To the reader: each result here is what a machine-learned model estimates the named functional would give, not a calculation or measurement. Some random noise has been added.

Method: estimated DFT-r2SCAN; property: bulk-to-interface transfer energy (dopant energy at the best interface site minus that in the semiconductor); structure: the aluminum interstitial where antimony (arsenic type) meets silicon(111) (remark: an idealized interface); value: -2.7 eV.
Q: What is the estimated DFT-r2SCAN segregation energy (dopant energy at the best interface site minus that inside the semiconductor) for an interface between titanium digermanide (C54) and germanium(111) containing tellurium on a host lattice site (remark: an idealized interface)? A: about -2.5 eV.
Estimated DFT-r2SCAN puts the segregation energy (minimum dopant energy over interface sites minus its energy within the semiconductor) for a single carbon atom replacing Ge located at the germanium(100)/yttrium monosilicide (CrB type) boundary (remark: an idealized interface) at -1.60 eV.
Estimated DFT-r2SCAN best-site segregation energy for an interstitial zinc atom at the plane of contact between Ta$_5$B$_6$ and silicon(110) (remark: an idealized interface): -2.0 eV.
Property: best-site segregation energy; system: substitutional selenium on the Si site at the boundary between SiGe(100) and a film of nickel monosilicide (remark: an idealized interface); estimated DFT-r2SCAN value: about -2.5 eV.
According to estimated DFT-r2SCAN, the bulk-to-interface transfer energy (dopant energy at the best interface site minus that in the semiconductor) for substitutional boron on the Si site at the interface between rhenium and silicon(111) (remark: an idealized interface) equals -0.85 eV.
